These notes report only estimates from a machine-learned model of what the named methods would give, not calculations or measurements. Some random noise has been added.

For a system consisting of TaN(10-10) (tungsten carbide structure) covered first with Cl at a dose of 1.2e15 cm^-2 and then with Ru(0001) (remark: not checked against measurements), the estimated r2SCAN work of separation (relaxed separated slabs minus the joined interface, per unit area, with the impurity on its preferred side) is 0.65 J/m2.
In estimated HSE06, the neutral-state binding energy associated with the Cd-on-Ge substitution and Ni at an interstitial site side by side in germanium is about 1.5 eV.
For CdTe containing the S_i defect and the Cl_Te substitutional defect as nearest neighbours, the estimated HSE06 complex binding energy (sum of the two neutral formation energies minus that of the neutral pair) is about 1.3 eV.
Evaluating the interfacial segregation energy for interstitial Zr placed at the Ta2B (relaxed from COD 1511330)-on-Si(111) interface (remark: an idealized interface) with estimated r2SCAN gives -3.4 eV.
For Ga(010) in contact with polar orthorhombic hafnia-type ZrO2(110) across an interface containing B at a coverage of 1.00 ML (remark: not checked against measurements), estimated r2SCAN gives the interfacial work of separation as about 1.1 J/m2.
The estimated r2SCAN+rVV10 result for the relaxed work of separation (impurity left on the energetically preferred surface) of Ti-ended PbTiO3(100) (tetragonal perovskite structure) coated with Co(0001), with a sheet density of 9.2e14 C atoms per cm² at the boundary (remark: this method failed a lab check: a work of adhesion's change between two substrates) is 0.8 J/m².
For the dopant segregation energy (positive if the dopant prefers the semiconductor interior to every interface site) of the Ir2Si/Ge(111) heterointerface hosting C at a site normally held by Ge (remark: an idealized interface), estimated r2SCAN yields -0.5 eV.
We consider SiGe containing substitutional S on the Si site and one Re atom in place of a host Si atom as nearest neighbours, for which the estimated HSE06 binding energy (energy released when two neutral defects form a neutral pair) is 1.7 eV.
